orthorhombic CsP4N7 in Pnma was studied in ML-DFT (r2SCAN), where its electronic band gap at the r2SCAN level without SOC equals 4.4 eV.
ThNiSn(100) [F-43m]/InSb(100) [F-43m] was studied in ML-r²SCAN+rVV10, where its potential step due to the interface dipole equals -0.4 eV.
Within ML-r²SCAN+rVV10 with HSE06 band edges, O_P in hexagonal LiSrP in P6_3/mmc (optimal growth conditions for forming the defect) (remark: further charges may be stable) is found to have an E_form at the VBM (q = 0) of 2.1 eV.
Within ML-r²SCAN+rVV10, hexagonal LaHf3W3MoTe14 in P6_3/m is found to have a total magnetic moment per atom of 0.00 μB per atom.
Within ML-DFT (r2SCAN), trigonal Hf3Co8Mg in P3m1 is found to have a root mean square (RMS) electron velocity on the Fermi surface of 2.0 ×10⁵ m/s.
Within ML-r²SCAN+rVV10, orthorhombic NiWTe in Pnma is found to have a 66 component of the elastic stiffness tensor in Voigt notation of 52 GPa.
Within ML-hybrid DFT (HSE06), MgSi(BO3)2 in C2/m is found to have a normal-incidence reflectivity from ε∞ of 0.066.
monoclinic NiSbBO5 in C2/c was studied in ML-r²SCAN+U, where its energy of the next same-spin conduction band above the lowest conduction band equals 0.3 eV.
Within ML-r²SCAN+U, rhombohedral ZnSn(BO3)2 in R-3 is found to have an estimated volume deformation potential of the minimum direct band gap of -7.6 eV.
orthorhombic Nb4PtN2 in Cmcm was studied in ML-DFT (r2SCAN), where its imaginary dielectric function ε2 (interband only) at 0.5 eV equals 83.
monoclinic Sm2CuB4O10 in P2_1 (for T = 300 K) was studied in ML-DFT (r2SCAN), where its phonon thermal conductivity for a grain size of 100 nm equals 3.5 W/mK.
Within ML-r²SCAN+rVV10 shifted to the HSE06 gap, orthorhombic RbZnAlSb2 in Cmme is found to have a theoretical maximum power conversion efficiency of a 0.5 μm thick solar cell from direct absorption of 18 %.